Calculated results with some random noise added

| compound | symmetry | system | theory | remark | result |
|---|---|---|---|---|---|
| baddeleyite-type HfO$_2$ | - | F substituting for O next to an O vacancy defect (F$_\text{O}$–Vac$_\text{O}$) | approximate HSE06 | - | transition level above valence band (0/-1) 5.74 eV |
| h-BN | #194 | C substituting for B next to O substituting for N (C$_\text{B}$–O$_\text{N}$) | approximate HSE06 | - | transition level above valence band (+2/+1) 1.74 eV |
| hexagonal La$_2$O$_3$ | - | Hf substituting for La next to N substituting for O (Hf$_\text{La}$–N$_\text{O}$) | approximate HSE06 | a level of Hf_La–N_O(-1) may be missing | transition level above valence band (0/-1) 5.07 eV |
| alpha-quartz GeO2 | P3121 | Hf on Ge's site next to a vacancy of O | approximate HSE06 | - | transition level above valence band (+2/0) 3.31 eV |